Rough figures, taken from calculations and perturbed at random.

System: the P_Te–V_Cd pair in zinc-blende cadmium(II) telluride (remark: the host may rearrange around P_Te–v_Cd(0); P_Te–v_Cd can rearrange into a lower defect); functional: approximate HSE06 hybrid DFT; binding energy E_b (positive means attraction) for neutral defects: 0.6 eV.
Result for P on Ge's site next to interstitial H in diamond-cubic Ge (Fd-3m), approximate HSE06 hybrid DFT level, binding energy E_b (positive means attraction) for neutral defects: 1.29 eV.
We report the approximate HSE06 hybrid DFT binding energy E_b (positive means attraction) for neutral defects for the Si_Zn–H_i pair in wurtzite zinc monoxide (#186) as about -0.48 eV.
The approximate HSE06 hybrid DFT result for the binding energy E_b (positive means attraction) for neutral defects of As on Te's site next to Cl on Te's site in zinc-blende CdTe (F-43m) is about 1.83 eV.
For the Cd_Ga–Mg_Ga pair in cubic gallium monophosphide, we find the approximate HSE06 hybrid DFT binding energy E_b (positive means attraction) for neutral defects to be about 0.3 eV.
Note that the approximate HSE06 hybrid DFT binding energy E_b (positive means attraction) for neutral defects for the C_N–H_i pair in w-aluminium nitride is 4.7 eV.
When the N_O–Sc_Hf pair in polar orthorhombic hafnium dioxide (#29) is treated with approximate HSE06 hybrid DFT, the binding energy E_b (positive means attraction) for neutral defects is about 1.21 eV.
For reference, the approximate HSE06 hybrid DFT binding energy E_b (positive means attraction) for neutral defects for Te on As's site next to a vacancy of As in CuAu-I ordered InGaAs2 (P-4m2, an ordered alloy) is about 0.0 eV.
Modelling the Ge_Ga–Ge_Ga pair in wurtzite gallium mononitride (#186) with approximate HSE06 hybrid DFT, one finds that the binding energy E_b (positive means attraction) for neutral defects is -0.17 eV.
With exchange and correlation described by approximate HSE06 hybrid DFT, the binding energy E_b (positive means attraction) for neutral defects for the Ca_Y–Ge_Y pair in cubic yttrium(III) oxide is about 3.84 eV.
For F on C's site next to Mg on Si's site in 4H-SiC (P63mc), the binding energy E_b (positive means attraction) for neutral defects expected from approximate HSE06 hybrid DFT is 5.6 eV.
